Machine-learning estimates, not calculations

[ML-predicted hybrid DFT (HSE06)] monoclinic hafnium dioxide, interstitial oxygen paired with a hafnium-site vacancy (Oᵢ–V_Hf): binding energy for V_Hf⁰ + Oᵢ⁰ → (V_Hf-Oᵢ)⁰ (energy cost of separating the pair) = 1.94 eV
[ML-predicted hybrid DFT (HSE06)] gallium(III) arsenide (GaAs), niobium atom occupying a gallium lattice site paired with a barium atom occupying a gallium lattice site (Nb_Ga–Ba_Ga) (remark: shallow levels aren't counted): (+/0) donor level above the valence band = 0.71 eV
[ML-estimated hybrid DFT (HSE06)] gallium(III) nitride (GaN), vanadium at an interstitial site paired with a zinc atom occupying a gallium lattice site (remark: shallow levels aren't counted): (2+/+) double donor level above the valence band = 1.89 eV
[surrogate DFT (r2SCAN)] zinc telluride (ZnTe), diffusion of interstitial copper, +2 charge state: migration barrier = 0.34 eV
[estimated hybrid DFT (HSE06)] α-quartz germanium oxide, diffusion of interstitial copper, neutral: migration barrier = 0.23 eV
[ML-predicted hybrid DFT (HSE06)] indium(III) phosphide (InP), titanium atom occupying an indium lattice site paired with a selenium atom occupying a phosphorus lattice site (Ti_In–Se_P): binding energy for Se_P⁺ + Ti_In⁺ → (Se_P-Ti_In)²⁺ (energy cost of separating the pair) = -0.45 eV
[ML-DFT (r2SCAN)] TiO2 (space group I41/amd), Cr migration by the interstitial mechanism, anatase, charge +6: migration barrier = 1.88 eV
[ML-hybrid DFT (HSE06)] calcium difluoride (CaF₂) (space group Fm3̄m, cubic), gallium atom occupying a calcium lattice site paired with a carbon atom occupying a calcium lattice site (Ga_Ca–C_Ca): binding energy for C_Ca⁰ + Ga_Ca⁺ → (C_Ca-Ga_Ca)⁺ (energy cost of separating the pair) = 0.85 eV
[ML-hybrid DFT (HSE06)] elemental silicon (Si), iron at an interstitial site paired with chromium at an interstitial site (Feᵢ–Crᵢ): binding energy for Fermi level in the middle of the gap (energy cost of separating the pair) = 0.28 eV
[ML-hybrid DFT (HSE06)] tetragonal stannous oxide, tungsten atom occupying a tin lattice site paired with a chlorine atom occupying an oxygen lattice site (W_Sn–Cl_O) (remark: shallow levels aren't counted): (3+/+) transition level below the conduction band = 0.44 eV
[estimated hybrid DFT (HSE06)] tetragonal zirconium oxide, diffusion of interstitial hafnium, +4 charge state: migration barrier = 2.77 eV
[estimated hybrid DFT (HSE06)] 4H-carborundum, gallium atom occupying a carbon lattice site paired with a gold atom occupying a carbon lattice site (Ga_C–Au_C): binding energy for Au_C⁺ + Ga_C⁰ → (Au_C-Ga_C)⁺ (energy cost of separating the pair) = 0.95 eV